Predictions of a model fitted to DFT for known or invented materials:

a (011)-oriented NbZr₅N₄ surface [No. 47] was studied in ML-r2SCAN meta-GGA, where its work function equals 3.20 eV. Within ML-r2SCAN+rVV10, a (001)-oriented ZnAg₂Y₂ surface [No. 71] is found to have a work function of 2.74 eV. Within ML-r2SCAN meta-GGA, a (01-12)-oriented Ti₅Si₄B₃ surface [No. 166] is found to have a work function of 4.22 eV. Within ML-r2SCAN meta-GGA, a (111)-oriented AlPt₂ surface [No. 225] is found to have a work function of 5.07 eV. a (0001)-oriented Al₃AgZr₂ surface [No. 166] was studied in ML-r2SCAN meta-GGA, where its work function equals 3.71 eV. Within ML-r2SCAN+rVV10, the (001) surface of K2Nb3Ag9Sb3P4 [P21/m] is found to have a work function of 2.45 eV. Within ML-r2SCAN meta-GGA, a (100)-oriented Ga₂In₂Sc₅ surface [No. 64] is found to have a work function of 4.30 eV. a (10-10)-oriented SnNb₂B surface [No. 194] was studied in ML-r2SCAN meta-GGA, where its work function equals 4.09 eV. Within ML-r2SCAN meta-GGA, a (103)-oriented V₇La₈BaN₁₆ surface [No. 2] is found to have a work function of 2.43 eV. Within ML-r2SCAN meta-GGA, a (112)-oriented PbPrNa surface [No. 99] is found to have a work function of 3.03 eV. The (10-11) surface of W2AlSi3 [P3112] was studied in ML-r2SCAN+rVV10, where its work function equals 4.71 eV. Within ML-r2SCAN meta-GGA, the (0001) surface of Hf7N8 [R-3m] is found to have a work function of 5.55 eV.